Neural-network predictions for materials that may not exist (not calculations):

1. In0.125Ga0.875As0.9375P0.0625/AlAs0.5P0.5 on GaAs(001): ML-HSE06 + spin-orbit coupling (remark: this method failed a lab check) electron barrier from the first layer into the second 0.0 eV
2. CuInZr₂Ti₄ (No. 115), (112) surface plane: ML-r²SCAN work function 4.0 eV
3. InZn₃Sc₂ (No. 69), (102) surface plane: ML-LDA work function 4.1 eV
4. Re₂Mo₅O₁₂ (No. 12): ML-PBEsol+U static permittivity 16